Approximate values: calculated results with some random noise added.

The short answer is that the approximate HSE06 E_b for Ge(Al)^3- + Y(Al)^0 → (Ge(Al)-Y(Al))^3- (isolated defects minus complex) for a Ge–Y defect pair (Ge(Al)–Y(Al)) in alpha-aluminum(III) oxide (remark: Ge_Al–Y_Al(-3) may not be converged; some electrons of Ge_Al–Y_Al(-3) may be the host's own; some electrons of Ge_Al(-3) may be the host's own) is 0.90 eV.
For reference, the approximate HSE06 E_b for Al(Zn)^+ + Sn(Ga)^+ → (Al(Zn)-Sn(Ga))^2+ (isolated defects minus complex) for an Al–Sn defect pair (Al(Zn)–Sn(Ga)) in indium gallium zinc oxide (No. 10, ordered alloy) is about -0.5 eV.
Note that the approximate PBE0 E_b for La(Hf)^- + Ta(Hf)^+ → (La(Hf)-Ta(Hf))^0 (isolated defects minus complex) for a La–Ta defect pair (La(Hf)–Ta(Hf)) in polar orthorhombic hafnium(IV) oxide (No. 29) is about 0.41 eV.
This section concerns a Mg–N defect pair (Mg(In)–N(P)) in zinc blende indium monophosphide, whose E_b for Mg(In)^- + N(P)^0 → (Mg(In)-N(P))^- (isolated defects minus complex) in approximate r2SCAN is about 0.01 eV.
If you need the E_b for E_F at the VBM (isolated defects minus complex) for an O–O defect pair (O(N)–O(N)) in c-boron nitride, approximate HSE06 gives about -0.81 eV.
The value we adopt for the approximate PBE0 E_b for Sr(Hf)^+ + H(i)^+ → (Sr(Hf)-H(i))^2+ (isolated defects minus complex) of a Sr–H defect pair (Sr(Hf)–H(i)) in hafnium(IV) oxide (No. 29) (remark: the host may rearrange around Sr_Hf–H_i(+2); the host may rearrange around Sr_Hf(+1)) is 0.22 eV.
In the approximate r2SCAN description of a S–H defect pair (S(O)–H(i)) in baddeleyite-type hafnium(IV) oxide (remark: S_O–H_i(+7) is lower with its parts further apart; S_O–H_i(+7) may not be converged; the host may rearrange around S_O(+6); S_O(+6) may not be converged; a level of S_O–H_i may be missing), the E_b for S(O)^6+ + H(i)^+ → (S(O)-H(i))^7+ (isolated defects minus complex) is about -0.71 eV.
For a N–H defect pair (N(O)–H(i)) in B1 magnesium monoxide, the E_b for E_F at midgap (isolated defects minus complex) at the approximate HSE06 level of theory is about 2.71 eV.
According to approximate HSE06, the E_b for Fermi level at the host's own trapped hole's level (isolated defects minus complex) for a S–S defect pair (S(O)–S(O)) in beta-gallium sesquioxide (No. 12) (remark: S_O–S_O(+4) may not be converged; the host may rearrange around S_O–S_O(+4); S_O(+4) may not be converged; the host may rearrange around S_O(+4)) equals -4.17 eV.
Turning to a Zr–O defect pair (Zr(Y)–O(i)) in cubic yttrium sesquioxide (No. 206), the approximate HSE06 E_b for Zr(Y)^+ + O(i)^+ → (Zr(Y)-O(i))^2+ (isolated defects minus complex) amounts to about -0.41 eV.
For a F–H defect pair (F(i)–H(i)) in monoclinic zirconium(IV) oxide (No. 14) (remark: F_i–H_i can rearrange into a lower defect; the host may rearrange around F_i(0); F_i can rearrange into a lower defect), we find the approximate PBE0 E_b for F(i)^0 + H(i)^+ → (F(i)-H(i))^+ (isolated defects minus complex) to be about -0.09 eV.
The approximate r2SCAN functional places the E_b for Y(Al)^+ + O(i)^+ → (Y(Al)-O(i))^2+ (isolated defects minus complex) for an Y–O defect pair (Y(Al)–O(i)) in sapphire (aluminum(III) oxide) at about 0.04 eV.
Result for an Al–Ga defect pair (Al(Ti)–Ga(Ti)) in rutile titanium(IV) oxide (remark: sensitive to the host's soft mode), approximate HSE06 level, E_b for Al(Ti)^+ + Ga(Ti)^- → (Al(Ti)-Ga(Ti))^0 (isolated defects minus complex): about 0.39 eV.
The short answer is that the approximate r2SCAN E_b for K(Sn)^- + V(O)^2+ → (K(Sn)-V(O))^+ (isolated defects minus complex) for a K–vacancy defect pair (K(Sn)–V(O)) in α-tin(II) oxide (No. 129) is about 0.78 eV.
With the approximate HSE06 functional, the E_b for E_F at the CBM (isolated defects minus complex) for a C–vacancy defect pair (C(Si)–V(Ge)) in zinc blende SiGe (ordered alloy) (remark: C_Si–v_Ge(-2) can rearrange into a lower defect; C_Si(0) can rearrange into a lower defect; v_Ge(-3) can rearrange into a lower defect) works out to 0.39 eV.
In the approximate HSE06 description of Ge on Al's site next to interstitial O in α-Al2O3 (R-3c), the E_b for Ge(Al)^+ + O(i)^2- → (Ge(Al)-O(i))^- (isolated defects minus complex) is about 1.08 eV.
In the approximate r2SCAN description of a La–vacancy defect pair (La(Al)–V(O)) in sapphire (aluminum(III) oxide), the E_b for La(Al)^0 + V(O)^+ → (La(Al)-V(O))^+ (isolated defects minus complex) is 1.82 eV.
